Estimates, from a fitted model

props['FeRb6Se4']['ML-estimated heat of formation'] = '-1.14 eV per atom'

props['Ca2N3']['ML-estimated heat of formation'] = '-0.64 eV per atom'

props['EuB3Pb2O8']['ML-estimated volume per atom'] = '12.3 Å^3'

props['Mn5Sb6O20']['ML-estimated band gap'] = '2.3 eV'

props['V2NiSe5']['ML-estimated total thermal conductivity'] = '0.067 W/(cm K)'

props['NiSrDy2O5']['ML-estimated volume per atom'] = '13.3 Å^3'

props['Ga4Se3']['ML-estimated dielectric constant'] = '18.5'

props['MnAlCoGe (F-43m)']['ML-estimated in-plane lattice constant'] = '0.644 nm'

props['Ge0.19Pb0.81Se0.9S0.1']['ML-estimated band gap'] = '0.27 eV'

props['Cd3BaF8 (Fm-3m, cubic)']['ML-estimated melting point'] = '1219 K'

props['Hf6Ge5']['ML-estimated heat of formation'] = '-0.80 eV per atom'

props['Ag3Te2']['ML-estimated band gap'] = '0.48 eV'